Estimates from a network trained on simulations (not calculations)

ML-r2SCAN meta-GGA predicts that amorphous 51WO3-24.8In2O3-9.4Ga2O3-14.8GeO2 (mol%) (remark: a learned potential made the glass) has a static dielectric constant of 11.7. ML-r2SCAN+rVV10 gives In3Ga9Bi11Sb [Cmmm] a formation energy of 0.05 eV/atom. ML-r2SCAN meta-GGA gives Ce2Dy6Lu4Ir3Al2Sn7O42 [P-3m1] a shear modulus of 97 GPa. ML-r2SCAN meta-GGA gives calcium pyroborate [P-42m] a bulk modulus of 112 GPa. ML-r2SCAN meta-GGA gives amorphous 87.6SiO2-12.4La2O3 (mol%) (remark: a learned potential made the glass) a formation energy of -3.09 eV/atom. ML-r2SCAN+rVV10 gives the (100) surface of ScGa2Br5 [C2/c] (from the bulk band edges) an ionization potential of 5.91 eV. ML-r2SCAN meta-GGA predicts that RbSi2(AsO4)3 [R-3c] has an electron effective mass of 0.46 m_e. ML-r2SCAN+U gives Al3MoO6 [Pna2_1] an electron effective mass of 0.74 m_e. ML-r2SCAN+D4 gives GeBi2Te4 [R-3m] a bulk modulus of 30.0 GPa. ML-r2SCAN+rVV10 gives amorphous Ta60Hf36Ti4 oxide (remark: a learned potential made the glass) a density of 8.09 g/cm³. ML-r2SCAN meta-GGA gives a-SiO2/a-HfO2 (oxide layer: 50% Lu + 50% Yb) (remark: a learned potential made the glass; this method failed a lab check; the HfO2 is largely crystalline) a threshold shift of -0.262 V. ML-r2SCAN meta-GGA gives ScNiAuAl [F-43m] a plasma frequency of 5.65 eV. ML-HSE06 hybrid DFT predicts that Ra3WO6 [C2/c] has a predicted band gap of 4.10 eV. ML-r2SCAN+rVV10 with HSE06 band edges predicts that a film of monoclinic CuAl(10-1) on cubic AlP(100) (remark: this method failed a lab check) has an electron barrier of 0.83 eV. ML-r2SCAN meta-GGA gives the point defect V_O^0 in zinc indate [Imma] (O-rich conditions) a formation energy of 3.74 eV. ML-HSE06 hybrid DFT gives the point defect N_O in CaGeO2(O2) [P2/c] (remark: further charges may be stable) a transition level above valence band (0/-1) of 2.74 eV.